Surrogate-model predictions

formula; method; remark; work of separation [J/m²]
K(110) on Ga-ended Ti2GaC(0001) (211 MAX structure); ML-estimated r2SCAN+rVV10; this method has passed no lab check, and failed one on pairs that react; 0.89
TiO2 (101) (I41/amd)/BiInO3 (010) (Pna21) interface; ML-estimated r2SCAN+rVV10; -; 1.14
ScNi2 (110) (Fd-3m)/In (110) (I4/mmm) interface; ML-estimated r2SCAN+rVV10; -; 2.82
Cu (111) (Fm-3m)/Sm2O2S (01-11) (P-3m1) interface; ML-estimated r2SCAN+rVV10; this method failed a lab check: work of separation; 0.98
TaN (10-11) (P-6m2)/Pb (111) (Fm-3m) interface; ML-estimated r2SCAN+rVV10; -; 2.39
ThTe (110) (Pm-3m)/AgI (100) (F-43m) interface; ML-estimated r2SCAN+rVV10; this method failed a lab check: work of separation; 0.85
F-43m AlSb(100) on Fm-3m NaCl(100); ML-estimated r2SCAN+rVV10; -; 0.28
TiN(001) on YSi(111) (CrB structure); ML-estimated r2SCAN+rVV10; this method has passed no lab check, and failed one on pairs that react; 1.24
AlAs (110) (F-43m)/MgAl2Se4 (0001) (R-3m) interface; ML-estimated r2SCAN+rVV10; -; 0.18
HoTe (100) (Fm-3m)/BaS (100) (Fm-3m) interface; ML-estimated r2SCAN+rVV10; this method failed a lab check: work of separation; 0.82
HfO2 (111) (Fm-3m)/AuI (001) (P42/ncm) interface; ML-estimated r2SCAN+rVV10; -; 0.26
SnO2 (100) (P42/mnm)/BaZrO3 (100) (Pm-3m) interface; ML-estimated r2SCAN+rVV10; -; 0.82